Predictions of a model fitted to DFT for possibly hypothetical materials (not first-principles results):

[ML-r2SCAN+rVV10] cubic ZnSe(110)/cubic PtP₂(100) (remark: this method failed a lab check): separation work = 1.00 J/m²
[ML-r2SCAN] Ag3In on CdSe(000-1): interfacial energy = 0.35 J/m²
[ML-r2SCAN+rVV10] B₀.₄₁₄C₀.₅₈₆:H glass (42 at.% H, mass density 1.558 g cm⁻³) (remark: a learned potential made the glass): Young's modulus E = 77 GPa
[ML-r2SCAN+rVV10 with HSE06 band edges] tetragonal Ca₄Sb₂O(001) with an orthorhombic BaTiO₃(010) overlayer: valence band step from Ca₄Sb₂O to BaTiO₃ = -3.61 eV
[an ML model of the study of adsorption in HSE06 (starting from r2SCAN's structures)] Ni₃Pt₆InSn₂Sb₆ (Cmcm), (011) face: adsorption energy E_ads of CO calculated with the HSE06 hybrid functional = -1.24 eV
[an ML model of the study of adsorption in HSE06 (starting from r2SCAN's structures)] Hf-Nb-Al compound Hf₁₀Nb₅Al₃ (Ima2), (110) face: hybrid-DFT (HSE06) adsorption energy for *O = -3.22 eV
[ML-r2SCAN+rVV10] antimony-selenium glass (21 at.% Sb and 79 at.% Se) (remark: a learned potential made the glass): dens. = 4.80 g/cm3
[an ML model of a calculation of effective masses (r2SCAN on HSE06+D3's structure, without spin-orbit coupling)] SrCuScS₃ (strontium copper scandium sulfide) (P2₁/m): mean hole effective mass m_h* = 1.07 m_0
[ML-r2SCAN] AuBa on amorphous HfO2 with 2 O/nm² between them (remark: a learned potential made the glass; this method failed a lab check): Φ_m,eff = 3.49 eV
[ML-r2SCAN] PaNbO5 (C2/c): electron effective mass m* = 2.43 m_0
[ML-HSE06] Hf3Mg2Al6CdO18 (P-42m): optical permittivity ε_opt = 3.37
[ML-r2SCAN] Bi-Pd compound BiPd (P6̄m2), (112̄0) face: work function = 4.35 eV
[ML-r2SCAN] Li₂HfS₃ (lithium hafnium sulfide) (C2/c): ε_elec from r2SCAN = 6.23
[ML-r2SCAN] KFe₂S₃ (potassium iron sulfide) (Cmcm), neutral sulfur vacancy, S-rich chemical potentials: formation enthalpy = 2.57 eV
[ML-r2SCAN+rVV10] Y4Sc4SbAsS6 (P3m1): modulus of rigidity = 56 GPa
[ML-r2SCAN] Li2LaYSe4 (P2/m): optical permittivity ε_opt = 6.04